Machine-learning estimates, not calculations

With ML-estimated HSE06, we obtain for arsenic-site sulfur complexed with gallium-site sodium in GaAs (gallium arsenide) (remark: shallow levels aren't counted) a transition level ε(0/-1) measured from the VBM of 0.07 eV.

With ML-HSE06, we obtain for Ge on Ga's site next to I on N's site in wurtzite GaN (P63mc) a complex binding energy for (Ge_Ga–I_N)⁺³ from Ge_Ga⁺¹ + I_N⁺² (positive if bound) of -1.18 eV.

Calculations on a sodium interstitial complexed with gallium-site indium in GaP (gallium phosphide) with ML-HSE06 yield a complex binding energy for E_F at the CBM (positive if bound) of 0.08 eV.

Calculations on K on Ti's site next to Lu on Sr's site in tetragonal SrTiO3 (I4/mcm) with surrogate HSE06 yield a complex binding energy for (K_Ti–Lu_Sr)⁰ from K_Ti⁻¹ + Lu_Sr⁺¹ (positive if bound) of 0.32 eV.

Calculations on tungsten-site niobium complexed with tungsten-site germanium in tungstenite (WS2) (P63/mmc) with surrogate HSE06 yield a complex binding energy for (Ge_W–Nb_W)⁻² from Ge_W⁻¹ + Nb_W⁻¹ (positive if bound) of -0.53 eV.

Calculations on an oxygen interstitial complexed with fluorine at a substitutional site in Ge with surrogate HSE06 yield a complex binding energy for E_F at the CBM (positive if bound) of 1.12 eV.

Calculations on a nitrogen interstitial complexed with silver at a substitutional site in Si with estimated HSE06 (remark: shallow levels aren't counted) yield a transition level ε(+1/0) measured from the VBM of 0.21 eV.

With surrogate HSE06, we obtain for P on In's site next to Sn on In's site in bixbyite In2O3 (Ia-3) (remark: shallow levels aren't counted) a transition level ε(+3/+1) measured from the VBM of 2.24 eV.

Calculations on aluminum-site germanium complexed with oxygen-site chlorine in alpha-Al2O3 (R-3c) with ML-predicted HSE06 (remark: shallow levels aren't counted) yield a transition level ε(-1/-2) measured from the VBM of 7.34 eV.

With surrogate HSE06, we obtain for Li on W's site next to O on Se's site in 2H-WSe2 (P63/mmc) a complex binding energy for (Li_W–O_Se)⁻³ from Li_W⁻³ + O_Se⁰ (positive if bound) of 0.61 eV.

With estimated HSE06, we obtain for titanium-site hafnium complexed with titanium-site aluminum in anatase TiO2 a complex binding energy for (Al_Ti–Hf_Ti)⁺¹ from Al_Ti⁺¹ + Hf_Ti⁰ (positive if bound) of 0.12 eV.

Calculations on carbon-site phosphorus complexed with carbon-site lithium in 4H-SiC (P63mc) with ML-estimated HSE06 (remark: shallow levels aren't counted) yield a transition level ε(+2/+1) measured from the VBM of 0.7 eV.

Calculations on Zr on Zn's site next to interstitial N in wurtzite ZnO (P63mc) with estimated HSE06 (remark: shallow levels aren't counted) yield a transition level ε(+2/+1) measured from the VBM of 0.43 eV.

Calculations on vacancy-mediated aluminum diffusion on the indium sublattice in InP (indium phosphide) (charge state -3) with surrogate r2SCAN yield a migration barrier of 2.24 eV.

With surrogate HSE06, we obtain for Ni on In's site next to Sc on In's site in CuAu-I ordered InGaAs2 (P-4m2) (an ordered alloy) a complex binding energy for neutral defects (positive if bound) of -0.02 eV.

Calculations on an oxygen vacancy complexed with silicon-site rhenium in alpha-quartz SiO2 (P3221) with surrogate HSE06 yield a complex binding energy for E_F at midgap (positive if bound) of 1.21 eV.